Neural-network predictions for possibly hypothetical materials.

Crystal; Space group; System; Functional; Ionisation energy [eV]
MgTiO3; P-1; (101) surface; ML-PBEsol; 7.1